| crystal | space group | case | theory | remark | result |
|---|---|---|---|---|---|
| La-Ag-Al compound LaAg₇Al₅ | No. 44 | - | ML-DFT-r2SCAN | - | single-crystal elastic constant C11 157 GPa |
| SrCuP₂O₇ | No. 62 | - | ML-r2SCAN+U | - | 589 nm birefringence 0.091 |
| Sr-Ho-Mg compound Sr₄Ho₃Mg | No. 123 | - | ML-DFT-r2SCAN | - | average volume per atom 39.6 A^3/atom |
| ScTlZn₂Si₂Ni₂ | No. 129 | - | ML-DFT-r2SCAN | - | universal elastic anisotropy (A_U) 1.65 |
| Mg-Pd-Sn compound Mg₂PdSn | No. 25 | - | ML-DFT-r2SCAN | - | ε_2^inter(1 eV) 36.3 |
| Pb3(AsSe4)Br3 | R3m | - | ML-r2SCAN shifted to the HSE06 gap + SOC | - | α at 589 nm (direct transitions only) 2.6 per μm |
| Ti-Pd-Pt compound Ti₆Pd₅Pt | No. 65 | - | ML-DFT-r2SCAN | - | ε_2^inter(3 eV) 11.7 |
| scandium boride (ScB) | No. 69 | - | ML-DFT-r2SCAN | - | unscreened Drude plasma frequency ħω_p 3.39 eV |
| Rb7BaGa2Br27 | C2/m | - | ML-r2SCAN+rVV10 | - | vibrational free energy at 200 K -29.8 meV/atom |
| barium lead sulfide (BaPbS₃) | No. 62 | - | ML-r2SCAN and r2SCAN+rVV10 | - | refractive index 2.97 |
| cadmium lanthanum oxide (CdLa₂O₄) | No. 43 | - | ML-DFT-r2SCAN | - | dE_g/dP 17 meV/GPa |
| Gd₂Be₄SnCO₁₁ | No. 113 | - | ML-r2SCAN and HSE06 | - | magnitude of d_h 0.03 pC/N |
| BiMn2VO6 | R3 | - | ML-r2SCAN+U | - | dE_g/dP -24 meV/GPa |
| lanthanum magnesium osmium silicide (La₂MgOs₃Si₄) | No. 115 | - | ML-DFT-r2SCAN | - | L* 72.2 |
| Ti-Ni-Ca compound Ti₂Ni₉Ca | No. 123 | - | ML-DFT-r2SCAN | - | figure of merit ρλ along the optimal transport axis 18.1 ×10⁻¹⁶ Ω m² |
| LiIn(IO₃)₄ | No. 2 | - | ML-r2SCAN+rVV10 | - | ρ_calc 5.36 g cm⁻³ |
| Zr₂GeSiSe₂ | No. 115 | - | ML-DFT-r2SCAN | - | tensile modulus 185 GPa |
| HfPt6Zn | P4/mmm | - | ML-DFT-r2SCAN | - | single-crystal elastic constant C66 109.6 GPa |
| LiHoMgWN4 | Pc | - | ML-r2SCAN + SOC | 4f levels left out | band gap E_g including spin-orbit coupling (r2SCAN) 3.03 eV |
| Nb-Mo-Pt compound NbMoPt₆ | No. 25 | - | ML-DFT-r2SCAN | - | spectral reflectance R(λ) at 650 nm 60.1 % |
| Sc-Zn-Ga compound Sc₅Zn₄Ga | No. 123 | - | ML-DFT-r2SCAN | - | bulk modulus 83 GPa |
| Zn6Si5O16 | I-43m | - | ML-DFT-r2SCAN | - | vibrational free energy at 100 K 84.5 meV/atom |
| yttrium copper germanide (YCu₃Ge₂) | No. 191 | - | ML-DFT-r2SCAN | - | ε_2^inter(1 eV) 28.7 |
| MgNi₂Sb₄At | No. 31 | - | ML-DFT-r2SCAN | - | mean acoustic wave velocity 2.07 km s⁻¹ |
| Ba5In5As | P-6m2 | - | ML-DFT-r2SCAN | - | wavelength at the reflectance minimum 493 nm |
| Y-Nb-Sn compound YNbSn | No. 19 | - | ML-DFT-r2SCAN | - | −ε_1/ε_2 at 633 nm 0.01 |
| Zr-Cr-Rh compound Zr₆CrRh₅ | No. 71 | - | ML-DFT-r2SCAN | - | ω_p,max 4.32 eV |
| calcium silver copper germanide (Ca₂AgCu₆Ge) | No. 115 | - | ML-DFT-r2SCAN | - | ε_2^inter(0.75 eV) 61 |
| Ca-Au-In compound Ca₂AuIn₇ | No. 115 | - | ML-DFT-r2SCAN | - | absorptive part ε_2 of the interband dielectric function averaged from 800 to 2500 nm 31.2 |
| CaCoV2O7 | P2/c | - | ML-r2SCAN shifted to the HSE06 gap | - | RI at 589 nm (along c) 2.27 |
| BeSiN2 | P41212 | interstitial F | ML-r2SCAN, against HSE06's band edges | - | depth of the deepest CTL from the closest band edge 2.06 eV |
| tantalum niobium copper silicide (TaNb₄Cu₄Si₄) | No. 87 | - | ML-DFT-r2SCAN | - | ε_2^inter(2 eV) 20.9 |